* BaZnO₂/4H-SiC interface: ML-r2SCAN with hybrid band edges (remark: a learned potential made the glass; this method failed a lab check) electron barrier -0.7 eV
* Sr₁₀Y₁₀Ga₂Cu₅Au₅ in #65, (010) facet: ML-r2SCAN surface energy 0.5 J/m2
* BiYO3/BaSnO3 on BaHf0.5Sn0.5O3(001): an ML model of a dielectric-dependent hybrid + SOC (remark: this method failed a lab check) electron barrier from the first layer into the second -2.1 eV
* CsMgO₂ in #164: ML-r2SCAN static dielectric constant 8
* a-Te₀.₄₂As₀.₃₆Nb₀.₂₂: ML-r2SCAN (remark: a learned potential made the glass) static dielectric constant 22
* CuAl3As2Se2 in P-4m2, Co on Cu's site: ML-HSE06 (remark: further charges may be stable) transition level above valence band (+1/0) 1.1 eV
* OsZr/ZrO₂ stack: ML-r2SCAN (remark: a learned potential made the glass; this method failed a lab check) effective work function 3.7 eV
* CoAgSn₂Ir in #146: ML-r2SCAN phonon-limited resistivity at 300 K 41 μΩ cm